Estimated by a model fitted to DFT

estimated HSE06 predicts that interstitial potassium beside iron in place of one hafnium atom in monoclinic HfO2 has a binding energy (positive if they attract) (Fe_Hf(-2) + K_i(+1) → Fe_Hf–K_i(-1)) of 1.17 eV.
ML-HSE06 gives the Be_C substitutional defect next to Mg occupying one Si site in 4H-SiC a binding energy (positive if they attract) (between neutral defects) of 2.06 eV.
estimated HSE06 gives the Li_i defect adjacent to S on the O sublattice in α-Al2O3 (R-3c) a binding energy when E_F lies at mid-gap of 0.17 eV.